Neural-network predictions for real and hypothetical materials (not calculations)

Q: What does ML-r²SCAN give for TiIr3Nb2 [P4/mmm]?
A: The imaginary part of the interband dielectric function at 5 eV is 14.6.

Q: What does ML-r²SCAN give for CaPd2Zn [R-3m]?
A: The imaginary part of the interband dielectric function at 5 eV is 4.18.

Q: What does ML-r²SCAN give for Y3Rh3Zn8 [C2/m]?
A: The imaginary part of the interband dielectric function at 5 eV is 6.14.

Q: What does ML-r²SCAN+rVV10 give for Mg$_{2}$Ta$_{4}$TiBi$_{4}$Sb$_{2}$ [#174]?
A: The imaginary part of the interband dielectric function at 5 eV is 12.3.

Q: What does ML-r²SCAN give for BaRh$_{2}$Cu$_{3}$ [#63]?
A: The imaginary part of the interband dielectric function at 5 eV is 5.24.

Task: estimate the ML-r²SCAN result for Ba2InGa3 [Cm].
Answer: imaginary part of the interband dielectric function at 5 eV 4.19

Q: What does ML-r²SCAN give for YbYMg [Amm2]?
A: The imaginary part of the interband dielectric function at 5 eV is 3.57.

Task: estimate the ML-r²SCAN result for Y11Ti3Sn3B2N3 [P63mc].
Answer: imaginary part of the interband dielectric function at 5 eV 7.46

Task: estimate the ML-r²SCAN result for Y$_{24}$Zn$_{14}$GaB [#148].
Answer: imaginary part of the interband dielectric function at 5 eV 5.46

Task: estimate the ML-r²SCAN result for Rh$_{2}$InGa$_{2}$ [#127].
Answer: imaginary part of the interband dielectric function at 5 eV 11.1

Task: estimate the ML-r²SCAN result for Ca$_{2}$IrCu$_{3}$Al$_{4}$ [#115].
Answer: imaginary part of the interband dielectric function at 5 eV 5.79

Q: What does ML-r²SCAN give for Mg$_{3}$Zr$_{6}$Ti$_{3}$Os$_{4}$Ru$_{8}$ [#3]?
A: The imaginary part of the interband dielectric function at 5 eV is 13.7.

Q: What does ML-r²SCAN give for Y$_{2}$Ni$_{5}$As$_{2}$ [#62]?
A: The imaginary part of the interband dielectric function at 5 eV is 7.73.

Q: What does ML-r²SCAN give for Mn$_{12}$Al$_{3}$MoW$_{10}$ [#47]?
A: The imaginary part of the interband dielectric function at 5 eV is 13.8.

Task: estimate the ML-r²SCAN result for GdRh4Al2 [P21/m].
Answer: imaginary part of the interband dielectric function at 5 eV 7.01

Task: estimate the ML-r²SCAN result for LaCoCuAl5 [Imm2].
Answer: imaginary part of the interband dielectric function at 5 eV 8.7